- Co₄CuS₈Sc (No. 216), at a temperature of 300 K: ML-r²SCAN four-phonon percentage of the total scattering rate of heat-carrying phonons 4.41
- MnNb2V4B2O18 (C2): ML-r2SCAN+U normalized volume derivative of the magnetic moment, (V/M)(dM/dV) 0.08
- Ti4Cu4Hg (I4/mmm): ML-r²SCAN average interband ε₂ between 800 and 2500 nm 36.4
- Ag₇STe₃ (No. 8): ML-r2SCAN+rVV10 spectral reflectance R(λ) at 550 nm 30.2 %
- AsLaPd (No. 109): ML-r²SCAN Pugh's ratio B/G 2.69
- SnS₂(0001) with a CaAl₄O₇(110) overlayer: ML-r2SCAN+rVV10 closest atomic contact across the interface 2.50 Å
- Cu3SbS3 (P21/c): ML-r2SCAN shifted to the HSE06 gap ideal solar cell efficiency for a 0.5 μm thick absorber with direct absorption only 16.8 %
- Pd₄ScTa₃ (No. 123): ML-r²SCAN density of states at the Fermi energy 0.712 per eV per atom
- CuGa₂RbS₄ (No. 63): ML-r²SCAN hole polaron stabilization energy 68 meV
- Br₂HfN₂Zr (No. 59): ML-r2SCAN and r2SCAN+rVV10 electronic polarizability α_e 16.4 Å³ per formula unit
- CuMgO₂ (No. 33), fluorine atom occupying an oxygen lattice site: ML-r2SCAN with HSE06 band edges (remark: further charges may be stable) donor ionization energy (+1/0) 1.28 eV
- Ag₃CsSSe (No. 156): ML-r2SCAN+rVV10 minimum lattice thermal conductivity κ_min 0.262 W/(m·K)
- AgS₆Ti₃ (No. 148): ML-r²SCAN Im ε_inter at ħω = 1.5 eV 10.8
- Sr2AlBi4 (I4/mmm): ML-r2SCAN+rVV10 density of states at the Fermi energy 0.370 per eV per atom
- La₃Si₄Zn₂ (No. 12): ML-r²SCAN Im ε_inter at ħω = 1.25 eV 26.4
- CuSbSe₂ (No. 6): ML-r2SCAN+rVV10 average interband ε₂ between 800 and 2500 nm 10.5